Estimates, from a fitted model

Columns: ML-estimated energy gap [electronvolts]; ML-estimated Debye temperature [K]; ML-estimated Young's modulus [GPa]
Ag4Al2CuS4Se4, 1.6 202 43
AlSb0.6As0.4, 1.7 327 90
CsAu0.4Bi0.6Br3, 1.9 127 22
As4Ba3Gd2S16, 2.6 223 39
Tl0.8Cs1.2PtCl6, 2.0 127 18
BaH2O5P2, 7.1 300 44
Cd10Cs6Hg2Te15, 1.9 128 26
Ho3SiAgSe7, 2.0 226 77
BaBr1.92Cl0.08, 6.5 176 32
O8Sr2V2Zn, 3.3 388 90
Pb0.05Ta0.95Cu3Se4, 2.3 213 52
Ag3NbS4, 2.4 182 31
Ag2W(I2O7)2, 3.3 212 44
Tl2Cu2SnS3.4O0.6, 1.3 193 46
H0.5Ag0.5LuO2, 3.6 288 110
S4TaYb, 1.7 236 71
Ge2MgNa2Se6, 2.4 191 31
orthorhombic CaBa2Pd1.2Pt1.8O6 (Fmmm, #69), 1.3 258 80
cesium selenide, 3.3 114 15
Ce2O2Se, 2.3 313 120
Ti(SO3)2, 3.2 322 46
Cs0.34Rb0.66SnI3, 1.5 115 18
RbInRu3O8, 0.60 341 110
SrRuSO6, 1.4 376 90